Surrogate-model predictions

Compound  Symmetry  System  Theory  Remark  Result
hexagonal BN  -  oxygen incorporated on the nitrogen sublattice complexed with tungsten incorporated on the boron sublattice (ON–WB)  ML-predicted hybrid DFT (HSE06)  shallow levels aren't counted  (3+/2+) charge transition level above the VBM 0.46 eV
ZB GaAs  -  gallium on the arsenic site complexed with iodine incorporated on the arsenic sublattice (GaAs–IAs)  ML-hybrid DFT (HSE06)  -  binding energy ((Ga_As–I_As) (q = +2) formed from Ga_As (q = 0) + I_As (q = +2), positive if bound) 0.22 eV
zinc-blende ZnTe  F-43m, no. 216  migration of the platinum interstitial, +2 charge state  ML-DFT (r2SCAN)  -  migration barrier 0.81 eV
La2O3  P-3m1  Ga migration by the interstitial mechanism, hexagonal, charge -1  ML-estimated hybrid DFT (HSE06)  -  migration barrier 0.8 eV
alpha-quartz SiO2  P3221, no. 154  carbon incorporated on the silicon sublattice complexed with yttrium incorporated on the silicon sublattice (CSi–YSi)  ML-predicted hybrid DFT (HSE06)  -  binding energy (p-type limit, EF = Ev, positive if bound) 0.84 eV
monoclinic Ga2O3  -  vacancy on the oxygen sublattice complexed with a fluorine interstitial (V_O–F_i)  ML-predicted hybrid DFT (HSE06)  -  binding energy ((V_O–F_i) (q = +1) formed from V_O (q = +2) + F_i (q = -1), positive if bound) 2.14 eV
tetragonal ZrO2  P42/nmc, no. 137  migration of the manganese interstitial, +3 charge state  ML-predicted DFT (r2SCAN)  -  migration barrier 2.12 eV
wurtzite GaN  P63mc, no. 186  carbon incorporated on the gallium sublattice complexed with titanium incorporated on the gallium sublattice (CGa–TiGa)  surrogate hybrid DFT (HSE06)  -  binding energy ((C_Ga–Ti_Ga) (q = +1) formed from C_Ga (q = +1) + Ti_Ga (q = 0), positive if bound) 0.43 eV
cubic diamond (C)  -  substitutional nitrogen atom complexed with a substitutional zinc atom (NC–ZnC)  ML-predicted hybrid DFT (HSE06)  -  binding energy (EF = Ev + Eg/2, positive if bound) 4.48 eV
monoclinic HfO2  P21/c, no. 14  boron incorporated on the hafnium sublattice complexed with scandium incorporated on the hafnium sublattice (BHf–ScHf)  ML-estimated hybrid DFT (HSE06)  shallow levels aren't counted  (2−/3−) charge transition level above the VBM 5.4 eV
rhombohedral LaAlO3  R-3c, no. 167  carbon incorporated on the oxygen sublattice complexed with a vacancy on the oxygen sublattice (CO–VO)  estimated hybrid DFT (HSE06)  shallow levels aren't counted  (0/−) charge transition level below the CBM 1.18 eV
ordered Hf0.5Zr0.5O2  Pc, no. 7  manganese incorporated on the hafnium sublattice complexed with silicon incorporated on the zirconium sublattice (MnHf–SiZr), ordered alloy structure  ML-predicted hybrid DFT (HSE06)  -  binding energy ((Mn_Hf–Si_Zr) (q = +2) formed from Mn_Hf (q = +1) + Si_Zr (q = +1), positive if bound) 0.3 eV
zincite (ZnO)  -  cadmium incorporated on the zinc sublattice complexed with a fluorine interstitial (Cd_Zn–F_i)  ML-predicted hybrid DFT (HSE06)  shallow levels aren't counted  (+/0) charge transition level above the VBM 0.27 eV
bixbyite In2O3  Ia-3, no. 206  carbon incorporated on the indium sublattice complexed with calcium incorporated on the indium sublattice (CIn–CaIn)  ML-predicted hybrid DFT (HSE06)  -  binding energy ((C_In–Ca_In) (q = +1) formed from C_In (q = +1) + Ca_In (q = 0), positive if bound) 1.32 eV
zinc-blende InP  -  arsenic incorporated on the indium sublattice complexed with a nitrogen interstitial (As_In–N_i)  surrogate hybrid DFT (HSE06)  -  binding energy ((As_In–N_i) (q = +1) formed from As_In (q = +1) + N_i (q = 0), positive if bound) 1.27 eV
diamond cubic Si  -  lithium interstitial complexed with the silicon self-interstitial (Li_i–Si_i)  ML-predicted hybrid DFT (HSE06)  -  binding energy ((Li_i–Si_i) (q = +3) formed from Li_i (q = +1) + Si_i (q = +2), positive if bound) -0.4 eV
Si2N2O  Cmc21, no. 36  arsenic incorporated on the silicon sublattice complexed with phosphorus incorporated on the silicon sublattice (AsSi–PSi)  ML-predicted hybrid DFT (HSE06)  shallow levels aren't counted  (2−/4−) charge transition level below the CBM 0.11 eV
tetragonal SrTiO3  -  molybdenum incorporated on the titanium sublattice complexed with tungsten incorporated on the titanium sublattice (MoTi–WTi)  ML-predicted hybrid DFT (HSE06)  shallow levels aren't counted  (2+/+) charge transition level above the VBM 3.07 eV
zinc-blende Si0.5Ge0.5  -  vacancy on the silicon sublattice complexed with a copper interstitial (V_Si–Cu_i), ordered alloy structure  estimated hybrid DFT (HSE06)  shallow levels aren't counted  (0/−) charge transition level above the VBM 0.45 eV
2H-AlN  -  calcium incorporated on the aluminum sublattice complexed with manganese incorporated on the aluminum sublattice (CaAl–MnAl)  surrogate hybrid DFT (HSE06)  -  binding energy ((Ca_Al–Mn_Al) (q = -2) formed from Ca_Al (q = -1) + Mn_Al (q = -1), positive if bound) -0.51 eV
zircon-type HfSiO4  I41/amd, no. 141  migration of the tungsten interstitial, +3 charge state  estimated hybrid DFT (HSE06)  -  migration barrier 1.06 eV
fluorite-type CaF2  Fm-3m, no. 225  migration of the palladium interstitial, neutral  estimated DFT (r2SCAN)  -  migration barrier 0.8 eV
4H-SiC  P63mc  Ge on Si's site next to Sn on C's site  ML-hybrid DFT (HSE06)  -  binding energy ((Ge_Si–Sn_C) (q = +1) formed from Ge_Si (q = 0) + Sn_C (q = +1), positive if bound) -0.07 eV
ZrSiO4  I41/amd, no. 141  carbon incorporated on the oxygen sublattice complexed with a cobalt interstitial (C_O–Co_i)  ML-hybrid DFT (HSE06)  shallow levels aren't counted  (6+/5+) charge transition level above the VBM 1.5 eV